Surrogate-model predictions

Q: What does surrogate r2SCAN+rVV10 give for C2/m NbSb2(001) on Pm-3n V3Sn(100)?
A: The work of separation is 3.33 J/m².

Task: estimate the surrogate r2SCAN+rVV10 result for a hexagonal YSi₂ (101̄0)/hexagonal YbSi₂ (112̄1) junction.
Answer: work of separation 1.68 J/m²